Surrogate-model predictions

According to surrogate r2SCAN+rVV10, the body-centered cubic Ra(110)/hexagonal Ti2InN(0001) interface has a W_sep of 1.54 J/m².
At the surrogate r2SCAN+rVV10 level, the tetragonal NbAs(001)/NaCl-type ThP(100) interface shows a W_sep of 2.8 J/m².
According to surrogate r2SCAN+rVV10, the Ni2Si(101)/Zn(0001) interface (remark: this method has passed no lab check, and failed one on pairs that react) has a W_sep of 2.43 J/m².
At the surrogate r2SCAN+rVV10 level, the rhombohedral Y2C(0001)/hexagonal YCu5(0001) interface shows a W_sep of 2.64 J/m².
According to surrogate r2SCAN+rVV10, the hexagonal PdTe(10-10)/cubic MgTe2(110) interface (remark: this method failed a lab check: work of separation) has a W_sep of 0.65 J/m².
According to surrogate r2SCAN+rVV10, R-3c Ni3C(01-12) on R-3m SnSb2Te4(0001) (remark: this method failed a lab check: work of separation) has a W_sep of 1.82 J/m².
At the surrogate r2SCAN+rVV10 level, I4/mmm Y2BiO2(103) on Pm-3m TbHg(110) shows a W_sep of 1.47 J/m².
At the surrogate r2SCAN+rVV10 level, the body-centered cubic W(111)/cubic AuZn(111) interface shows a W_sep of 4.17 J/m².
According to surrogate r2SCAN+rVV10, P63/mmc Cd(10-10) on Im-3m Li(110) has a W_sep of 1.47 J/m².
According to surrogate r2SCAN+rVV10, the orthorhombic TiSi(210)/Mn5Si3-type Ti5Si3(10-10) interface has a W_sep of 3.35 J/m².
At the surrogate r2SCAN+rVV10 level, the InSe(0001) [P-6m2]/hexagonal CdS(10-10) interface shows a W_sep of 0.31 J/m².
At the surrogate r2SCAN+rVV10 level, the β-Co(100)/hexagonal V2AlC(10-10) interface shows a W_sep of 2.71 J/m².
According to surrogate r2SCAN+rVV10, the anti-ThCr2Si2-type Gd2BiO2(101)/cubic ZnSe(110) interface (remark: this method failed a lab check: work of separation) has a W_sep of 0.61 J/m².
At the surrogate r2SCAN+rVV10 level, the tetragonal Sn(100)/orthorhombic PdSi(101) interface shows a W_sep of 1.61 J/m².
According to surrogate r2SCAN+rVV10, P63/mmc NiAs(10-11) on Fm-3m Yb(110) has a W_sep of 2.33 J/m².
At the surrogate r2SCAN+rVV10 level, the cubic CoSi2(111)/cubic Cu3Au(110) interface shows a W_sep of 2.82 J/m².
At the surrogate r2SCAN+rVV10 level, the cubic Ca3BiN(110)/orthorhombic LaYO3(100) interface shows a W_sep of 0.8 J/m².
At the surrogate r2SCAN+rVV10 level, Pm-3m VRh3(110) on P63/mcm Ti5Si3(10-10) shows a W_sep of 5.64 J/m².
According to surrogate r2SCAN+rVV10, I4/m Ti4O5(100) on Pnnm InS(010) (remark: this method failed a lab check: work of separation) has a W_sep of 2.13 J/m².
At the surrogate r2SCAN+rVV10 level, Fd-3m PrPt2(110) on Pna21 CdP2(100) (remark: this method failed a lab check: work of separation) shows a W_sep of 1.87 J/m².
At the surrogate r2SCAN+rVV10 level, P-6m2 TaN(10-10) on Fm-3m LiF(100) (remark: this method failed a lab check: work of separation) shows a W_sep of 1.01 J/m².
According to surrogate r2SCAN+rVV10, the L12 ThRh3(110)/orthorhombic FeAl3Si2(001) interface has a W_sep of 4.96 J/m².
At the surrogate r2SCAN+rVV10 level, the C49 ZrSi2(010)/hexagonal TaB2(0001) interface shows a W_sep of 5.18 J/m².
According to surrogate r2SCAN+rVV10, the orthorhombic HfSi(110)/fcc Cu(110) interface has a W_sep of 3.21 J/m².